Estimates from a network trained on simulations for materials that may not exist (not calculations).

We ran ML-GGA-PBEsol on the (111) surface of LiRuAl2 (Fm-3m) and found that its work function Φ is 3.46 eV.
When a vacancy on the Se sublattice in Ir$_2$Se$_3$ (iridium(III) selenide) (Pbcn, No. 60) is calculated with ML-DD-RSH-CAM (remark: further charges may be stable), the acceptor ionization energy (1-/0) is 0.74 eV.
When ordered RbKHg$_{0.75}$Cd$_{0.25}$Te (P1, No. 1) (at 300 K) is calculated with ML-r²SCAN+rVV10, the lattice thermal conductivity κ$_{pure}$ of isotopically pure material is 0.33 W m⁻¹ K⁻¹.
We ran ML-HSE06+D3 on BiNi$_6$Sb$_5$ (P$\bar{6}$2m, No. 189) and found that its predicted bandgap energy is 0.00 eV.
When the (100) Zn$_8$Pt$_4$Sr surface (I4/mmm, No. 139) is calculated with ML-r²SCAN, the surface energy per unit area is 1.08 J/m^2.
We ran ML-r²SCAN on PtGe2 on Si(001), with segregated Se and found that its interface energy per unit area is 0.49 J/m^2.
When InAs/InGaSb (In fraction 0.125), pseudomorphic on InAs$_{0.8125}$Sb$_{0.1875}$(001) is calculated with ML-HSE06+SOC (remark: this method failed a lab check), the electron barrier from InAs into In$_{0.125}$Ga$_{0.875}$Sb is 0.77 eV.
When the (110) CuSrH$_3$ surface (Cmc2$_1$, No. 36) is calculated with ML-r²SCAN, the surface energy per unit area is 0.54 J/m^2.